| formula | symmetry | functional | R at λ = 550 nm [%] |
|---|---|---|---|
| tetragonal Ca2Ir3ZnGa4 | P-4m2, tetragonal | ML-DFT (r2SCAN) | 59.4 |
| NdPt4Zn | F-43m | ML-DFT (r2SCAN) | 57.0 |
| monoclinic Sr5ZrZn6 | C2/m, monoclinic | ML-r2SCAN+rVV10 | 56.8 |
| rhombohedral MgBi3Pd7Au4 | R-3m, rhombohedral | ML-DFT (r2SCAN) | 57.5 |
| tetragonal Ti6Fe6Ge3Sb3Mo6P2 | I-42d, tetragonal | ML-DFT (r2SCAN) | 54.8 |
| tetragonal Nb5MnB2 | I4/mcm, tetragonal | ML-DFT (r2SCAN) | 55.2 |
| ScRhPdZr2 | P4/nmm | ML-DFT (r2SCAN) | 50.4 |
| cubic Ir3Ga7 | Im-3m, cubic | ML-DFT (r2SCAN) | 30.7 |
| tetragonal FeCo4Ti | P4/mmm, tetragonal | ML-DFT (r2SCAN) | 53.8 |
| orthorhombic Pd2PtB | Pmmn, orthorhombic | ML-DFT (r2SCAN) | 58.4 |
| monoclinic Y4Mg5Ge2 | P2/m, monoclinic | ML-DFT (r2SCAN) | 52.2 |
| orthorhombic ScRuPdAl | Pmmm, orthorhombic | ML-DFT (r2SCAN) | 50.3 |
| tetragonal Pd4Cu4Zn | I4/mmm, tetragonal | ML-DFT (r2SCAN) | 60.5 |
| orthorhombic ZrCr2Ge6 | C222, orthorhombic | ML-DFT (r2SCAN) | 59.0 |
| monoclinic RhIr2S4 | C2/m, monoclinic | ML-r2SCAN+rVV10 | 44.4 |
| Mg4PtGa3 | R-3m | ML-DFT (r2SCAN) | 75.2 |
| tetragonal Sc4Cu | I4/m, tetragonal | ML-DFT (r2SCAN) | 48.7 |
| tetragonal La6NiGe | P4/mmm, tetragonal | ML-DFT (r2SCAN) | 63.0 |
| La5CuIn4 | P4/mmm | ML-DFT (r2SCAN) | 59.4 |
| SrZn2GaAl | I4mm | ML-DFT (r2SCAN) | 52.9 |
| orthorhombic Sc2NiPtIn4 | Amm2, orthorhombic | ML-DFT (r2SCAN) | 51.1 |
| monoclinic Sr3Mg3In3Ga2Pt4 | C2/c, monoclinic | ML-DFT (r2SCAN) | 58.7 |
| Sc5Pd2 | Pmmn | ML-DFT (r2SCAN) | 48.6 |
| tetragonal Ca2Lu2Si2O | I4/mmm, tetragonal | ML-DFT (r2SCAN) | 41.3 |